Machine-learning estimates for materials that may not exist (not calculations).

formula  symmetry  method  remark  result
Al₂La₂CaSr₃O₁₀  P1̄, #2  ML-DFT-r2SCAN  -  splitting of the top two valence bands 0.005 eV
Be₄KP₃  Cmcm, #63  ML-r²SCAN + SOC  -  valence-band spin-splitting energy 0.00 meV
Ba₃Si₆O₆Ti₃N₁₀  P1, #1  ML-PBE0  -  magnetic moment 0.000 Bohr magnetons per atom
InAl5  Cmmm  ML-DFT-r2SCAN  -  imaginary part of the interband dielectric function at 1.25 eV 36.8
AuPtMgSb  P4mm, #99  ML-DFT-r2SCAN  -  color coordinate L* 84.0
Mg6VO8  Fm-3m  ML-r²SCAN+U shifted to the HSE06 gap  -  real part of the complex refractive index at 589 nm 1.84
LaPaO3(PtO3)  P-1  ML-DFT-HSE06  -  estimated SOC-corrected minimum direct gap 3.18 eV
CsRb₂S₃H₃  P2₁/m, #11  ML-r²SCAN shifted to the HSE06 gap  -  double refraction for 589 nm light 0.0236
Sn₃AuMg₂  Cm, #8  ML-DFT-r2SCAN  -  density of states at the Fermi level with spin-orbit coupling 0.371 per eV per atom
Zr₂Y₂Se₂O₅  Pca2₁, #29  ML-DFT-r2SCAN  -  density of states effective mass for electrons 2.14 m_0
Ag2Ca  R-3m  ML-DFT-r2SCAN  -  imaginary part of the interband dielectric function at 0.75 eV 37.0
cubic TmAu(100) contact on rhombohedral In₅Cl₉(011̄2)  -  ML-r²SCAN+rVV10 with HSE06 band edges  this method failed a lab check; 4f levels left out  hole Schottky barrier 2.90 eV